Surrogate-model predictions

At the ML-r2SCAN level, the interstitial Si atom with charge 0 in fluorite CaF2 shows a diffusion barrier of 0.85 eV.
According to estimated r2SCAN, Au_int^-1 in β-Ga2O3 has a long-range migration barrier of 0.85 eV.
At the estimated HSE06 level, a vacant silicon site paired with a K_i interstitial in low quartz (SiO2) (remark: shallow levels aren't counted) shows a E_C − ε(+1/0) of 5.73 eV.
At the surrogate HSE06 level, the first-neighbour pair formed by one As atom in place of a host Sn atom and As at a site normally held by Sn in cassiterite (SnO2) shows a fixed-charge binding energy (q = +2) of -0.22 eV.
According to ML-HSE06, Cl occupying one Te site with a single Mg atom replacing Cd as its nearest neighbour in zinc-blende CdTe has a binding energy (positive if they attract) (between neutral defects) of 0.24 eV.
According to ML-estimated HSE06, the C_O-V_Ti complex in rutile TiO2 has a reaction energy gain for C_O(+6) + v_Ti(0) → C_O–v_Ti(+6) of 1.96 eV.
According to ML-predicted r2SCAN, interstitially diffusing Pd in charge state +3 in monoclinic HfO2 has a migration barrier of 3.36 eV.
According to ML-predicted HSE06, Ti occupying one C site in the first coordination shell of Mg at a site normally held by C in cubic diamond (C) has a complex binding energy for total charge 0 of 4.54 eV.